Estimates only: a machine-learned model predicted what each named method would give, and no value below is a calculation or measurement. Some random noise has been added.

Note that the ML-predicted r²SCAN work of separation after relaxation for a layer of Bi (0001) on a substrate of ZrO2 (001) (baddeleyite type) with 7.5e14 C atoms per square centimetre sandwiched between them (remark: not checked against measurements) is 0.03 J m-2.
The entry for Zn at a site normally held by Si at the interface of Al on Si (100) (remark: an idealized interface) records the ML-predicted r²SCAN interface segregation energy as -1.1 eV.
Applied to Re on Si's site next to W on Si's site in zinc-blende SiGe (F-43m, an ordered alloy), ML-predicted HSE06 gives the association energy (neutral defects, positive means attraction) as 1.0 eV.
Based on ML-predicted r²SCAN+rVV10, the relaxed separation work (lower of the values for leaving the impurity on the film or on the substrate) for a film of In (101) on orthorhombic perovskite-structured LaGaO3 (120) with F at 1/3 monolayer coverage at the interface (remark: this method failed a lab check: a work of adhesion's change between two substrates) is estimated at 1.2 J m-2.
ML-predicted HSE06 puts the pairing energy for neutral defects (isolated defects minus complex) for the (Nb_i–Ge_Si) defect complex in HfSiO4 (hafnium silicate) (I4_1/amd, no. 141) at about 0.8 eV.
Going by ML-predicted HSE06, the pair binding energy for neutral defects (energy cost of separating the pair) for the W_Si–Oᵢ complex in diamond cubic Si should be 0.6 eV.
According to ML-predicted HSE06, the pairing energy for neutral pair from neutral constituents (energy cost of separating the pair) for a substitutional Sc impurity adjacent to a substitutional Ag impurity in elemental silicon-I equals 1.5 eV.
